Predictions of a model fitted to DFT for known or invented materials:

When Ra interstitial migration in RaPrO(BO<sub>3</sub>) (space group Pnma) (ion charge: 2, path: the easiest) is calculated with ML-r²SCAN on a learned potential's paths, the barrier height for migration is 0.39 eV.
We ran ML-r²SCAN on a dilute Cu solute in face-centered cubic silver and found that its solution energy relative to the elemental solute is 0.42 eV.
We ran ML-r²SCAN on Ti<sub>4</sub>CuO<sub>2</sub> (space group Cmcm) and found that its estimated energy gap is 0.00 eV.
When C on P's site in Sr3P14 (space group P21/c) (in the growth that favours it most) is calculated with ML-r²SCAN with HSE06 band edges (remark: further charges may be stable), the formation energy for E<sub>F</sub> in the middle of the band gap is 2.08 eV.
We ran ML-r²SCAN on BaAu<sub>2</sub>Zn<sub>5</sub>(011) surface (space group Immm) and found that its WF is 2.70 eV.
When fluorine in silver at 600 K is calculated with ML-r²SCAN, the Gibbs free energy of grain boundary segregation is -0.61 eV.
We ran ML-r²SCAN on the Hf<sub>3</sub>Si<sub>2</sub>/AlGaN<sub>2</sub>(000-1) interface and found that its interface energy E<sub>int</sub> is 0.10 J m-2.
When Mo<sub>4</sub>SeS<sub>7</sub> (space group P6<sub>3</sub>mc) is calculated with ML-r²SCAN and r²SCAN+rVV10, the ε<sub>s</sub> is 11.8.
When ZrTe(10-11) on top of InOF(101) is calculated with ML-r²SCAN+rVV10 with HSE06 band edges (remark: this method failed a lab check), the electron barrier height is -0.41 eV.
We ran ML-r²SCAN on a Cd<sub>3</sub>Ca/amorphous ZrO<sub>2</sub> gate stack (remark: a learned potential made the glass; this method failed a lab check) and found that its effective work function is 3.56 eV.
When Ru<sub>4</sub>Al<sub>3</sub>Si (space group Pmm2) is calculated with ML-r²SCAN, the plasma frequency is 5.68 eV.
When Y<sub>2</sub>NbC<sub>2</sub> (space group P-3m1) is calculated with ML-r²SCAN+D4, the shear modulus μ is 51 GPa.
When CaS(100) on La<sub>2</sub>O<sub>2</sub>S(0001) is calculated with ML-r²SCAN+rVV10 (remark: this method failed a lab check), the W<sub>sep</sub> is 0.77 J m-2.
We ran ML-r²SCAN+rVV10 with HSE06 band edges on the rhombohedral CuAlO<sub>2</sub>(01-12)/La<sub>3</sub>TaO<sub>7</sub>(110) heterojunction and found that its valence band offset of the film with respect to the substrate is 0.69 eV.
We ran ML-PBEsol with spin–orbit coupling on Sr<sub>2</sub>IrO<sub>3</sub> (space group Immm) and found that its bulk resistivity at room temperature is 13.0 μΩ cm.
When amorphous Hf58Ti23Si13La6 oxide is calculated with ML-r²SCAN+rVV10 (remark: a learned potential made the glass), the Young's modulus of elasticity is 125 GPa.
We ran ML-r²SCAN+rVV10 on Na(110) on Ti2N(111) (anti-rutile structure) (remark: this method failed a lab check) and found that its W<sub>sep</sub> is 0.93 J m-2.
We ran ML-r²SCAN+rVV10 on NdBiSe<sub>3</sub>(100) surface (space group Pnma) (remark: 4f levels left out) and found that its VBM depth below vacuum is 5.48 eV.
When AgIn(SeO4)2 (space group C2/m) is calculated with ML-r²SCAN, the electronic dielectric constant is 3.24.
When Mg<sub>2</sub>Zn (space group Ibam) is calculated with ML-r²SCAN, the shear modulus μ is 22.9 GPa.
When RbFeS<sub>2</sub> (space group Immm) is calculated with ML-r²SCAN+rVV10 (remark: without LO-TO splitting), the highest Γ-point phonon frequency is 397 cm⁻¹.
When a-Al<sub>2</sub>O<sub>3</sub>-Y<sub>2</sub>O<sub>3</sub>-HfO<sub>2</sub> (molar ratio 45.3:25.6:29.1) is calculated with ML-r²SCAN (remark: a learned potential made the glass), the static relative permittivity ε<sub>r</sub> is 13.5.
When Tl2PdAs4O6S2 (space group Cm) is calculated with ML-r²SCAN+rVV10, the incompressibility is 20.5 GPa.
We ran ML-HSE on a N-site vacancy in Ra<sub>2</sub>ZnN<sub>2</sub> (space group I4/mmm) (remark: further charges may be stable) and found that its (+1/0) level relative to the valence band maximum is 1.19 eV.